Machine-learning estimates, not calculations

diamond cubic Si in Fd-3m, interstitial F next to interstitial N | ML-estimated HSE06 | binding energy at E_F = the valence band's top: 0.79 eV
zinc-blende GaP in F-43m, nearest-neighbour configuration of a single Be interstitial and Sb occupying one Ga site | surrogate HSE06 | binding energy (positive if they attract) (between neutral defects): 0.63 eV
alpha-quartz GeO2, pair made of germanium-site magnesium and a vanadium interstitial defect | surrogate HSE06 (remark: shallow levels aren't counted) | transition level above valence band (0/-1): 4.3 eV
bulk 2H-WSe2, Fe atom occupying a W site paired with a La atom occupying a W site | estimated HSE06 (remark: shallow levels aren't counted) | ε(-1/-2) referenced to the valence band edge: 1 eV
CuAu-I ordered InGaAs2, Nb on In's site next to Sc on In's site, an ordered alloy | ML-estimated HSE06 | binding energy (positive if they attract) (between neutral defects): 0.04 eV
4H-SiC, Ta atom at an interstitial site, q = +5 | ML-HSE06 | migration barrier: 2.29 eV
hafnon, HfSiO4, Ni at a site normally held by Hf immediately neighbouring a single In atom replacing Si | surrogate HSE06 | energy gain upon In_Si(+1) + Ni_Hf(+1) → In_Si–Ni_Hf(+2): 0.84 eV
SnO2, Nb atom at an interstitial site in charge state +5, rutile | ML-predicted HSE06 | diffusion barrier: 1.16 eV
α-quartz SiO2, Te occupying one O site in the first coordination shell of the O vacancy | ML-HSE06 (remark: shallow levels aren't counted) | transition level above valence band (+2/0): 2.83 eV
hexagonal GaN, S on N's site next to interstitial F | ML-estimated HSE06 (remark: shallow levels aren't counted) | +2/0 ionization level above the VBM: 0.26 eV
diamond, O_C bound to a nearest-neighbour C vacancy, q = 0 | ML-r2SCAN | activation energy for migration: 6.07 eV
α-Al2O3, Ca_Al substitution next to a Sn atom occupying an Al site | ML-estimated HSE06 (remark: shallow levels aren't counted) | 0/-2 thermodynamic level (from VBM): 6.21 eV
beta-Ga2O3, Sb on Ga's site next to interstitial H | estimated HSE06 (remark: shallow levels aren't counted) | energy of the +3/+1 transition below the conduction band bottom: 1.29 eV
orthorhombic Si2N2O, Li at a Si site paired with a vacant Si site | ML-HSE06 (remark: shallow levels aren't counted) | -3/-5 level, VBM-referenced: 4.09 eV
Ge, As substitutional paired with a vanadium substitutional | ML-DFT-HSE06 | binding energy (positive if they attract) (Fermi level at the conduction band's bottom): 0.74 eV
zinc-blende ZnS, one C atom in an interstitial position with Al occupying one Zn site as its nearest neighbour | estimated HSE06 | energy released by the reaction Al_Zn(+1) + C_i(+1) → Al_Zn–C_i(+2): -0.28 eV
ZnTe, W(i)(+3), zinc-blende | ML-estimated r2SCAN | rate-limiting migration barrier: 1.49 eV
zinc-blende ZnSe, Si_Se-Fe_i complex | ML-estimated HSE06 (remark: shallow levels aren't counted) | depth of the +1/0 level below the CBM: 1.7 eV
HfZrO4 in Pc, single C atom replacing Zr and substitutional Se on the O site on neighbouring sites, an ordered alloy | ML-predicted HSE06 | energy gain upon C_Zr(-4) + Se_O(0) → C_Zr–Se_O(-4): 1.95 eV
wurtzite AlN, nearest-neighbor pair of Cd on the Al site and C replacing a N atom | estimated HSE06 (remark: shallow levels aren't counted) | thermodynamic charge transition level (+4/+3) from the valence band: 0.8 eV
2H-MoS2 in P63/mmc, Be substituting for Mo beside a B atom occupying a Mo site | ML-predicted HSE06 | fixed-charge binding energy for B_Mo(-1) + Be_Mo(-1) → B_Mo–Be_Mo(-2): 0.44 eV
baddeleyite (ZrO2), nearest-neighbour pair of one Sn atom in place of a host Zr atom and a single F interstitial | ML-predicted HSE06 | binding energy of the pair in charge state -3: 0.04 eV
anatase TiO2, Sr on Ti's site next to a vacancy of O | ML-predicted HSE06 | binding energy for E_F pinned at the conduction band's bottom: 0.69 eV
crystalline InGaZnO4, with Ga and Zn ordered in rows, nearest-neighbor pair of substitutional Sn on the In sublattice and Mn replacing an In atom | ML-HSE06 | fixed-charge binding energy for Mn_In(+1) + Sn_In(+1) → Mn_In–Sn_In(+2): -0.32 eV
ZrSiO4 in I41/amd, diffusing Hf interstitials in charge state +4, zircon-type | ML-estimated HSE06 | long-range migration barrier: 1.14 eV
litharge-type SnO, Si_O-W_Sn pair | surrogate HSE06 | energy gain upon Si_O(0) + W_Sn(+1) → Si_O–W_Sn(+1): 0.69 eV
rhombohedral LaAlO3, Ge at a site normally held by Al as a nearest neighbour of Se at a site normally held by O | ML-HSE06 (remark: shallow levels aren't counted) | ε(+5/+3) above the valence band maximum: 0.45 eV
zinc-blende BAs, complex of substitutional In on the B sublattice and an extra, interstitial H atom | ML-estimated HSE06 | pair binding energy at total charge 0: 0.15 eV
wurtzite ZnO, +3 state of mobile interstitial Ti | ML-predicted r2SCAN | energy barrier for diffusion (excluding formation): 1.15 eV
monoclinic HfO2 in P21/c, sodium at a hafnium site paired with a rhenium atom occupying a hafnium site | surrogate HSE06 | neutral complex dissociation energy: 6.44 eV
2H-WS2 in P6_3/mmc, no. 194, complex formed by a W vacancy and vanadium in an interstitial position | ML-predicted HSE06 (remark: shallow levels aren't counted) | (-/0) acceptor level below the conduction band: 1.2 eV
zinc-blende InP, complex of aluminum replacing an indium atom and selenium substituting for phosphorus | ML-predicted HSE06 | binding energy of the pair in charge state +1: -0.05 eV